Neither calculated nor measured, every value below is a machine-learned model's estimate of what the named method would find. Some random noise has been added.

For the Pt(111)/Ti-terminated Ti2AlC(0001) stack with Cl at a coverage of 0.44 ML between the layers (remark: not checked against measurements), the relaxed separation work (lower of the values for leaving the impurity on the film or on the substrate) at the ML-estimated DFT-r2SCAN level of theory is 0.1 J/m^2.
System: La_Ge–La_Ge in zinc blende SiGe (F-43m, cubic, ordered alloy); functional: ML-estimated DFT-HSE06; E_bind for neutral pair from neutral constituents (positive = bound): 0.98 eV.
For reference, the ML-estimated DFT-r2SCAN best-site segregation energy for the Al/SiGe(110) heterointerface hosting one Fe atom in an interstitial position (remark: an idealized interface) is -2.3 eV.
Using ML-estimated DFT-HSE06, we find that the trapping energy (energy released when the neutral cluster binds one more neutral interstitial) for the vacancy-dopant cluster S3V in diamond cubic Si (Fd-3m) after capturing the Na interstitial is 2.68 eV.
The sequential binding energy (energy with which the preformed neutral cluster holds one further neutral interstitial) that ML-estimated DFT-HSE06 assigns to an interstitial Fe atom bound to a vacant site bordered by two In in substitutional positions in Si-I is 2.2 eV.
ML-estimated DFT-HSE06 association energy (isolated defects minus complex) for neutral pair from neutral constituents for the $\mathrm{Zn_{In}}$–$\mathrm{Mg_{In}}$ complex in zinc-blende indium phosphide: 0.4 eV.
For the pairing energy for neutral defects (energy released on pairing) for the (V_Cd + Bi_Cd) complex in zinc-blende cadmium(II) telluride, the ML-estimated DFT-HSE06 value is about 1.8 eV.
If you need the pair binding energy for neutral pair from neutral constituents (positive = bound) for C on Si's site next to interstitial Li in zinc-blende SiGe (F-43m, an ordered alloy), ML-estimated DFT-HSE06 gives 0.6 eV.
As for the Fe-Se pair (Fe_i–Se_Si) in elemental silicon-I, the complex binding energy for neutral defects (energy released on pairing) with ML-estimated DFT-HSE06 comes out at 0.9 eV.
With exchange and correlation described by ML-estimated DFT-HSE06, the binding energy E_b (neutral defects, positive if bound) for Pd on Si's site next to Re on Si's site in zinc-blende SiGe (F-43m, an ordered alloy) is 0.6 eV.
The predicted relaxed work of separation (cost per unit area of detaching the film, with the impurity on the more favourable face) for NiAl(110) bonded to BeAl2O4(100) with 4.1 Cl atoms per square nanometre in between (remark: this method failed a lab check: a work of adhesion's change between two substrates), using ML-estimated r2SCAN+rVV10, is about 0.7 J/m^2.
